Estimated by a model fitted to DFT

Formula & Symmetry & Case & Functional & Remark & Result \\
\hline
alpha-quartz SiO$_2$ & P3$_2$21 & complex formed by Si-site P and a N interstitial defect & ML-predicted HSE06 & shallow levels aren't counted & transition level ε(3+/2+) measured from the VBM 0.12 eV \\
m-ZrO$_2$ & - & complex formed by Zr-site B and Zr-site Ta & ML-estimated HSE06 & shallow levels aren't counted & transition level ε(-/2-) measured from the VBM 4.92 eV \\
baddeleyite-type HfO$_2$ & - & complex formed by Hf-site Na and a native Hf interstitial & surrogate HSE06 & shallow levels aren't counted & transition level ε(0/-) measured from the VBM 4.59 eV \\
monoclinic ordered Hf$_{0.5}$Zr$_{0.5}$O$_2$ & Pc & complex formed by Hf-site Al and a Fe interstitial defect, atomically ordered alloy & ML-estimated HSE06 & shallow levels aren't counted & transition level ε(0/-) measured from the VBM 4.07 eV \\
wurtzite AlN & P6$_3$mc & complex formed by N-site Ga and Al-site P & ML-estimated HSE06 & shallow levels aren't counted & transition level ε(4+/3+) measured from the VBM 0.78 eV \\
diamond cubic Si & - & complex formed by a substitutional Se impurity and a F interstitial defect & ML-predicted HSE06 & shallow levels aren't counted & transition level ε(+/0) measured from the VBM 1.11 eV \\
diamond (C) & - & complex formed by a substitutional Se impurity and a substitutional Sn impurity & ML-predicted HSE06 & shallow levels aren't counted & transition level ε(0/-) measured from the VBM 5.27 eV \\
beta-Ga2O3 & C2/m & Ta on Ga's site next to interstitial Ga & ML-estimated HSE06 & shallow levels aren't counted & transition level ε(3+/+) measured from the VBM 3.52 eV \\
zinc-blende ZnS & F-43m & As on Zn's site next to interstitial C & ML-predicted HSE06 & shallow levels aren't counted & transition level ε(+/0) measured from the VBM 1.76 eV \\
zinc-blende Si$_{0.5}$Ge$_{0.5}$ & - & complex formed by Si-site Au and Si-site Ni, atomically ordered alloy & ML-HSE06 & shallow levels aren't counted & transition level ε(-/2-) measured from the VBM 0.65 eV \\
hexagonal GaN & - & complex formed by Ga-site C and a Li interstitial defect & estimated HSE06 & shallow levels aren't counted & transition level ε(+/0) measured from the VBM 2.9 eV \\
2H-WSe2 & P63/mmc & Na on W's site next to O on Se's site & surrogate HSE06 & shallow levels aren't counted & transition level ε(0/-) measured from the VBM 0.3 eV \\
sinoite (Si$_2$N$_2$O) & - & complex formed by O-site Cl and Si-site P & surrogate HSE06 & shallow levels aren't counted & transition level ε(2+/0) measured from the VBM 3 eV \\
zinc-blende GaAs & - & complex formed by Ga-site Mg and a C interstitial defect & ML-predicted HSE06 & shallow levels aren't counted & transition level ε(0/-) measured from the VBM 0.6 eV \\
CaF2 & Fm-3m & Ga on Ca's site next to Hf on Ca's site & surrogate HSE06 & shallow levels aren't counted & transition level ε(+/0) measured from the VBM 7.71 eV \\
hexagonal La$_2$O$_3$ & P$\bar{3}$m1 & complex formed by O-site Te and a Be interstitial defect & surrogate HSE06 & shallow levels aren't counted & transition level ε(8+/6+) measured from the VBM 0.55 eV \\
cubic Y$_2$O$_3$ & - & complex formed by O-site N and Y-site Na & surrogate HSE06 & shallow levels aren't counted & transition level ε(0/2-) measured from the VBM 2.62 eV \\
corundum (Al$_2$O$_3$) & - & complex formed by Al-site Re and Al-site W & ML-HSE06 & shallow levels aren't counted & transition level ε(+/0) measured from the VBM 5.06 eV \\
rutile SnO$_2$ & - & complex formed by Sn-site Ba and an O vacancy & ML-predicted HSE06 & shallow levels aren't counted & transition level ε(2+/+) measured from the VBM 0.46 eV \\
4H-SiC & - & complex formed by Si-site Ga and a Cl interstitial defect & ML-estimated HSE06 & shallow levels aren't counted & transition level ε(0/2-) measured from the VBM 2.88 eV \\
2H-MoS2 & P63/mmc & Ge on Mo's site next to P on Mo's site & ML-HSE06 & shallow levels aren't counted & transition level ε(-/2-) measured from the VBM 0.7 eV \\
zinc-blende GaP & F$\bar{4}$3m & complex formed by P-site Si and Ga-site Ta & ML-estimated HSE06 & shallow levels aren't counted & transition level ε(+/0) measured from the VBM 1.3 eV \\
2H-WS2 & P63/mmc & Fe on W's site next to a vacancy of W & ML-predicted HSE06 & shallow levels aren't counted & transition level ε(2-/3-) measured from the VBM 1.4 eV \\
monoclinic InGaZnO$_4$ & P2/m & complex formed by Ga-site P and a F interstitial defect, atomically ordered alloy & estimated HSE06 & shallow levels aren't counted & transition level ε(2+/+) measured from the VBM 0.17 eV \\